Estimates from a network trained on simulations

ScIn3Ni13As5 (P-6c2) / ML-PBEsol / formation energy per atom: -0.38 eV/atom
Ba3In2Sb4 (C2/c) / ML-HSE06 / estimated band gap E_g: 0.90 eV
ErMoO4Cl (C2/m), titanium substitutional on molybdenum / ML-r2SCAN with HSE06 band edges (remark: further charges may be stable; 4f levels left out) / acceptor ionization energy (0/-1): 1.26 eV
interface between CuZn(110) and TaC(110) / ML-r2SCAN+rVV10 (remark: this method failed a lab check) / interfacial work of separation: 3.44 J m-2
1L PdSe2 in contact with Sb(0001) / ML-r2SCAN+rVV10 / unrelaxed work of adhesion: 0.32 J m-2
LiMgAlS3 (Cc) / ML-r2SCAN (remark: without LO-TO splitting) / ω_max(Γ): 469 cm-1
BaHf0.75Ti0.25O3/Ca0.5Pb0.5Hf0.5Ti0.5O3 interface on GdScO3(001) / an ML model of a dielectric-dependent hybrid + SOC (remark: this method failed a lab check) / conduction band offset ΔE_c (positive if lower in BaHf0.75Ti0.25O3): 0.11 eV
HfPt3/β-Ga2O3(001) Schottky contact / ML-r2SCAN with HSE06 band edges (remark: this method failed a lab check) / φ_Bn: 0.46 eV
NdTa4Li(111) (F-43m) / ML-r2SCAN / r²SCAN adsorption energy of CO: -3.45 eV
Sc0.82La0.18O0.93N0.38 glass / ML-r2SCAN+rVV10 (remark: a learned potential made the glass) / ρ: 4.46 g/cm^3
TiY on amorphous HfO2 with 4.5 O/nm² between them / ML-r2SCAN (remark: a learned potential made the glass; this method failed a lab check) / effective workfunction Φ_eff: 3.32 eV
a-LaN/4H-SiC / ML-r2SCAN with hybrid band edges (remark: a learned potential made the glass; this method failed a lab check) / conduction-band offset ΔE_c (LaN relative to 4H-SiC): -0.79 eV